Estimated by a model fitted to DFT

Q: What does estimated HSE06 hybrid DFT give for the As(O)–Sn(In) center in c-In₂O₃?
A: The E_b (As(O)³⁺ + Sn(In)⁺ → (As(O)–Sn(In))⁴⁺, positive = bound) is -1.02 eV.

Task: estimate the surrogate HSE06 hybrid DFT result for the Ga(Si)–Zn(Si) center in low quartz (SiO₂).
Answer: E_b (neutral pair from neutral constituents, positive = bound) 1.29 eV

Task: estimate the ML-estimated HSE06 hybrid DFT result for the Mo(Ga)–V(Ga) center in beta-Ga₂O₃.
Answer: E_b (neutral pair from neutral constituents, positive = bound) 4.72 eV

Q: What does surrogate HSE06 hybrid DFT give for the F(As)–Zr(B) center in cubic BAs?
A: The E_b (neutral pair from neutral constituents, positive = bound) is 2.77 eV.

Q: What does ML-HSE06 hybrid DFT give for interstitial C next to interstitial Cl in tetragonal SrTiO3 (I4/mcm)?
A: The E_b (Cᵢ⁴⁺ + Clᵢ⁰ → (Cᵢ–Clᵢ)⁴⁺, positive = bound) is 0.23 eV.

Q: What does ML-estimated HSE06 hybrid DFT give for the In(Al)–Liᵢ center in 2H-AlN?
A: The E_b (In(Al)⁰ + Liᵢ⁺ → (In(Al)–Liᵢ)⁺, positive = bound) is 0.08 eV.

Task: estimate the ML-estimated HSE06 hybrid DFT result for the Ta(Hf)–W(Hf) center in m-HfO₂.
Answer: E_b (Fermi energy at the conduction band edge, positive = bound) -0.13 eV

Task: estimate the ML-estimated HSE06 hybrid DFT result for the Coᵢ–Cuᵢ center in θ-Al₂O₃.
Answer: E_b (Coᵢ⁺ + Cuᵢ⁺ → (Coᵢ–Cuᵢ)²⁺, positive = bound) -0.16 eV

Q: What does ML-HSE06 hybrid DFT give for the P(Si)–Y(Si) center in beta-Si₃N₄ (No. 176)?
A: The E_b (P(Si)⁺ + Y(Si)⁰ → (P(Si)–Y(Si))⁺, positive = bound) is 0.58 eV.

Task: estimate the ML-HSE06 hybrid DFT result for substitutional zinc paired with interstitial vanadium in Si-I.
Answer: E_b (Fermi energy at the valence band edge, positive = bound) 1.64 eV

Task: estimate the ML-estimated HSE06 hybrid DFT result for the Naᵢ–Niᵢ center in cubic Y₂O₃ (No. 206).
Answer: E_b (Naᵢ⁰ + Niᵢ⁻ → (Naᵢ–Niᵢ)⁻, positive = bound) 0.6 eV

Task: estimate the surrogate HSE06 hybrid DFT result for the C(Si)–Fᵢ center in zinc-blende SiC.
Answer: E_b (Fermi energy at the valence band edge, positive = bound) 1.24 eV